Estimated by a model fitted to DFT

cubic LaRu2 (110) on cubic GaN (110) | ML-predicted r²SCAN+rVV10 (remark: this method failed a lab check: work of separation) | ideal work of separation: 2.89 J m-2
rutile RuO2 (100) on cubic ZrRu (100) | ML-predicted r²SCAN+rVV10 | ideal work of separation: 5.31 J m-2
hexagonal Ho (0001) on trigonal PtS2 (0001) | ML-predicted r²SCAN+rVV10 (remark: this method failed a lab check: work of separation) | ideal work of separation: 3.11 J m-2
P6/mmm YCo5(0001) on Pm-3m LaPd3(100) | ML-predicted r²SCAN+rVV10 | ideal work of separation: 3.59 J m-2
I4/mmm TiGa3(101) on I-42d AgGaTe2(110) | ML-predicted r²SCAN+rVV10 (remark: this method failed a lab check: work of separation) | ideal work of separation: 1.31 J m-2
fcc Al (111) on cubic Sc3InN (110) | ML-predicted r²SCAN+rVV10 | ideal work of separation: 1.81 J m-2
cubic TiRu (110) on cubic Ba3SnO (110) | ML-predicted r²SCAN+rVV10 | ideal work of separation: 1.57 J m-2
orthorhombic Ru4Si3 (001) on cubic ScAuSn (100) | ML-predicted r²SCAN+rVV10 (remark: this method failed a lab check: work of separation) | ideal work of separation: 2.61 J m-2
Cmcm CrB(021) on R-3m KErTe2(11-20) | ML-predicted r²SCAN+rVV10 (remark: this method failed a lab check: work of separation) | ideal work of separation: 1.68 J m-2
cubic InP (110) on tetragonal Ba2CaWO6 (112) | ML-predicted r²SCAN+rVV10 | ideal work of separation: 0.89 J m-2
Pnma MgB4(001) on P-1 HfZrO4(110) [baddeleyite (110)] | ML-predicted r²SCAN+rVV10 | ideal work of separation: 1.59 J m-2
Pm-3m LuMg(110) on Fddd TiSi2(010) | ML-predicted r²SCAN+rVV10 | ideal work of separation: 2.61 J m-2
P63/m Ti3Se4(10-10) on Im-3m Mo(100) | ML-predicted r²SCAN+rVV10 | ideal work of separation: 2.44 J m-2
β-YF3-type YF3 (001)–Cu (001) interface | ML-predicted r²SCAN+rVV10 (remark: this method failed a lab check: a work of adhesion's change between two substrates) | ideal work of separation: 0.67 J m-2
cubic BaNbO3 (111) on cubic PrB6 (111) | ML-predicted r²SCAN+rVV10 | ideal work of separation: 2.81 J m-2
tetragonal TaMoN (001) on α-V2C (010) | ML-predicted r²SCAN+rVV10 | ideal work of separation: 2.98 J m-2
hexagonal LaZn5 (0001) on CaCu5-type ThIr5 (0001) | ML-predicted r²SCAN+rVV10 | ideal work of separation: 5.1 J m-2
cubic TaN (100) on cubic CaTe (100) | ML-predicted r²SCAN+rVV10 (remark: this method failed a lab check: work of separation) | ideal work of separation: 0.78 J m-2
Im-3m Nb(110) on P-421m BaS3(101) | ML-predicted r²SCAN+rVV10 (remark: this method failed a lab check: work of separation) | ideal work of separation: 3.29 J m-2
Pm-3m FeCo(110) on I4/mcm Ta2Si(211) | ML-predicted r²SCAN+rVV10 | ideal work of separation: 4.46 J m-2
cubic ScSe (100) on tetragonal SnO2 (100) | ML-predicted r²SCAN+rVV10 (remark: this method failed a lab check: work of separation) | ideal work of separation: 2.46 J m-2
tetragonal ZrAl3 (101) on fcc Cu (110) | ML-predicted r²SCAN+rVV10 | ideal work of separation: 3.46 J m-2
P6/mmm LaGa2(0001) on Pnnm OsP2(010) | ML-predicted r²SCAN+rVV10 (remark: this method failed a lab check: work of separation) | ideal work of separation: 2.56 J m-2
P63/mmc Lu(10-10) on R-3m NaHoS2(10-14) | ML-predicted r²SCAN+rVV10 (remark: this method failed a lab check: work of separation) | ideal work of separation: 1.5 J m-2